| formula | functional | n-type Schottky barrier height [eV] |
|---|---|---|
| Y(0001)–MgTiO₃(101̄4) interface | ML-r2SCAN+rVV10 with HSE06 band edges | 0.69 |
| Co(0001) on NaTaO3(010) (orthorhombic perovskite structure) | ML-r2SCAN+rVV10 with HSE06 band edges | 0.40 |
| Co(0001)–layered boron nitride-structured BN(0001) interface | ML-r2SCAN+rVV10 with HSE06 band edges | 3.26 |
| Nb(110)–BAs(110) interface | ML-r2SCAN+rVV10 with HSE06 band edges | 1.38 |
| Ti(0001) on Y2Si2O7(110) (thortveitite structure) | ML-r2SCAN+rVV10 with HSE06 band edges | 1.58 |
| Pb(001)–CeO₂(111) interface | ML-r2SCAN+rVV10 with HSE06 band edges | 0.85 |
| Cu(001)–Y₂SiO₅(1̄11) interface | ML-r2SCAN+rVV10 with HSE06 band edges | 2.86 |
| CuAu(101)–Sr-terminated SrHfO₃(010) interface | ML-r2SCAN+rVV10 with HSE06 band edges | 3.04 |
| Cr(110)–TeO₂(100) interface | ML-r2SCAN+rVV10 with HSE06 band edges | 1.84 |
| Hf(0001) on SnO2(100) (rutile structure) | ML-r2SCAN+rVV10 with HSE06 band edges | -0.42 |
| TiN(001) on LaAlO3(10−10) (rhombohedral perovskite structure) | ML-r2SCAN+rVV10 with HSE06 band edges | 0.88 |
| Sn(100)–WO₃(001) interface | ML-r2SCAN+rVV10 with HSE06 band edges | 0.21 |
| CuAu(101)–β-gallia-structured Ga₂O₃(100) interface | ML-r2SCAN+rVV10 with HSE06 band edges | 0.76 |
| Hf(0001)–YAlO₃(100) interface | ML-r2SCAN+rVV10 with HSE06 band edges | 2.46 |
| Mg(0001)–Sn-terminated CaSnO₃(010) interface | ML-r2SCAN+rVV10 with HSE06 band edges | 0.34 |
| Mg(0001)–NaTaO₃(001) interface | ML-r2SCAN+rVV10 with HSE06 band edges | -0.16 |
| Sr(111)–diamond-structured C(111) interface | ML-r2SCAN+rVV10 with HSE06 band edges | 3.61 |
| Ta(110)–Li₂SiO₃(100) interface | ML-r2SCAN+rVV10 with HSE06 band edges | 2.06 |
| Ir(001)–zinc blende-structured BN(110) interface | ML-r2SCAN+rVV10 with HSE06 band edges | 3.45 |
| NiAl(110)–InTaO₄(1̄11) interface | ML-r2SCAN+rVV10 with HSE06 band edges | 1.76 |
| Pt₃Sn(111)–Ta₂O₅(111) interface | ML-r2SCAN+rVV10 with HSE06 band edges | 1.54 |
| Cd(0001)–AlN(112̄0) interface | ML-r2SCAN+rVV10 with HSE06 band edges | 2.71 |
| NiAl(110) on Y2Si2O7(110) (thortveitite structure) | ML-r2SCAN+rVV10 with HSE06 band edges | 2.29 |
| Ni(001)–InTaO₄(010) interface | ML-r2SCAN+rVV10 with HSE06 band edges | 1.78 |
| Re(0001)–CaZrO₃(001) interface | ML-r2SCAN+rVV10 with HSE06 band edges | 1.64 |
| CoAl(110)–quartz-structured GeO₂(0001) interface | ML-r2SCAN+rVV10 with HSE06 band edges | 0.66 |
| Ti(0001) on Nb2O5(100) (B-type pentoxide structure) | ML-r2SCAN+rVV10 with HSE06 band edges | 0.46 |
| Pb(001)–anatase-structured TiO₂(001) interface | ML-r2SCAN+rVV10 with HSE06 band edges | 0.08 |
| Al₃Sc(111)–HfSiO₄(101) interface | ML-r2SCAN+rVV10 with HSE06 band edges | 2.88 |
| Rh(111)–Y₂SiO₅(001) interface | ML-r2SCAN+rVV10 with HSE06 band edges | 3.71 |
| Ti(0001) on ZnF2(110) (rutile structure) | ML-r2SCAN+rVV10 with HSE06 band edges | 1.13 |
| W(110)–ZnGa₂O₄(001) interface | ML-r2SCAN+rVV10 with HSE06 band edges | 0.63 |